Values estimated by a neural network for possibly hypothetical materials (not first-principles results):

| Formula | Space group | System | Theory | Remark | Result |
|---|---|---|---|---|---|
| RbSb2 | C2/m | Te on Sb's site | ML-r2SCAN+rVV10 with HSE06 band edges | further charges may be stable | ε(0/+) − Ev 0.32 eV |
| PbGaO₄B | #62 | - | ML-HSE06 | - | predicted VBM–CBM gap 4.44 eV |
| yttrium tungsten oxide (Y₁₅W₇O₄₃) | #29 | - | ML-PBEsol | - | electronic contribution to the dielectric constant 5.05 |
| a-Ti–P–O–N (19.9 at.% Ti, 13.3 at.% P, 54.8 at.% O and 12 at.% N) | - | - | ML-r2SCAN+rVV10 | a learned potential made the glass | tensile modulus 103 GPa |
| yttrium nickel arsenide (Y₂NiAs₂) | #215 | - | ML-r2SCAN | - | predicted VBM–CBM gap 0.03 eV |
| Os₂Eu₂B₂C | #12 | - | ML-r2SCAN | - | predicted VBM–CBM gap 0.00 eV |
| intermetallic Ba₃Mg₂Ag₇ | #166 | (01-12) facet | ML-RPBE | - | OH adsorption energy (RPBE) -1.65 eV |
| zinc nickel oxide (Zn₄NiO₅) | #1 | - | ML-HSE06 | - | electronic contribution to the dielectric constant 3.91 |